Source of all values: a machine-learned model estimating the named method's output, not calculations or measurements. Some random noise has been added.

With exchange and correlation described by ML-estimated DFT (r2SCAN), the segregation energy (energy change on moving the dopant from inside the semiconductor to its most stable interface site) for one nitrogen atom in an interstitial position at the interface of Si(110) with an overlayer of ZrB₁₂ (relaxed from COD 8100741) (remark: an idealized interface) is -2.1 eV.
Method: ML-estimated DFT (r2SCAN); property: relaxed separation work; structure: PtCoO₂(11-20) (delafossite type) coated with Ce(111), with 6.9 atoms/nm² of titanium at the boundary (remark: not checked against measurements); value: 2.91 J/m2.
The short answer is that the ML-estimated hybrid DFT (HSE06) binding energy (positive if they attract) (between neutral defects) for substitutional Mn on the Al site paired with H in an interstitial position in theta-aluminium oxide is 0.8 eV.
If ML-estimated hybrid DFT (HSE06) is used for C on Si's site next to Pd on Si's site in diamond cubic Si (Fd-3m), the resulting E_b (neutral defects, energy released on pairing) is 0.4 eV.
Density functional theory with ML-estimated hybrid DFT (HSE06) puts the Eb (energy cost of separating the pair) for neutral defects for F on O's site next to P on O's site in alpha-quartz GeO2 (P3121) at 2.9 eV.
ML-estimated hybrid DFT (HSE06) binding energy (neutral defects, energy cost of separating the pair) for the Br_Si–Re_Si complex in zinc blende SiGe (compositionally ordered alloy): 1.6 eV.
Q: What is the ML-estimated hybrid DFT (HSE06) association energy for neutral defects (positive means attraction) for a pair made of a Hf atom occupying an In lattice site and Pd at an interstitial site in indium(III) phosphide? A: 1.0 eV.
When the vacancy-fluorine pair (Vac_As–F_i) in zinc-blende boron arsenide is treated with ML-estimated hybrid DFT (HSE06), the E_bind (energy released on pairing) for neutral defects is 4.98 eV.
